Approximate values: calculated results with some random noise added.

Within the approximate HSE06 approximation, the binding energy (positive if they attract) (Fermi level at mid-gap) for a complex of oxygen in an interstitial position and a carbon atom occupying a silicon lattice site in β-silicon nitride (No. 176) (remark: C_Si–O_i can rearrange into a lower defect; the host may rearrange around O_i(-2)) takes the value 0.92 eV.
In this work, the segregation energy (from the interior of Ge) for interstitial Li at the GaAs/Ge(110) interface (1.46 × 10¹⁴ atoms per square centimeter) at the approximate r2SCAN level is about -0.01 eV.
Checked the approximate r2SCAN+rVV10 work of separation for the cubic ZnTe (100)/hexagonal AlN (10-10) interface and got 0.7 J/m².
Checked the approximate HSE06 migration barrier (along [0 0 1]) for Mn_i diffusion in orthorhombic disilicon dinitride oxide (neutral, unpaired electrons: 3) (remark: In HSE06 the form with 5 unpaired electrons is 0.12 eV lower, and its own barrier is 0.47 eV) and got 0.51 eV.
With exchange and correlation described by approximate r2SCAN, the unrelaxed work of separation for the crystalline PtRu–amorphous HfO2 interface, with 7 interfacial O atoms per nm² (remark: a learned potential made the glass) is 1.61 J/m².
As for Zr_i diffusion in aluminum arsenide (AlAs) (+1 charge state, unpaired electrons: 3) (remark: If the spin changes on the way, to 1 unpaired electrons, the barrier in r2SCAN could be as low as 1.82 eV), the migration barrier (in all three dimensions) with approximate HSE06 comes out at about 2.3 eV.
With exchange and correlation described by approximate r2SCAN+rVV10, the unrelaxed work of separation for monolayer WS2 on Mo(111) is 1.45 J/m².
With exchange and correlation described by approximate r2SCAN+rVV10 with HSE06 band edges, the hole barrier from the lower sheet into the upper for a Mo0.75W0.25S2/WTeSe van der Waals heterostructure (remark: this method failed a lab check: barrier for holes) is 0.3 eV.
For the binding energy (positive if they attract) (between neutral defects) for a complex of hydrogen in an interstitial position and a tin atom occupying a germanium lattice site in zinc blende Si0.5Ge0.5 (modeled as an ordered alloy) (remark: Sn_Ge(0) can rearrange into a lower defect), the approximate HSE06 value is about 0.22 eV.
Approximate HSE06 predicts the migration barrier (in all three dimensions) for Sn_i diffusion in rhombohedral lithium tantalate (+2 charge state) to be about 3.99 eV.
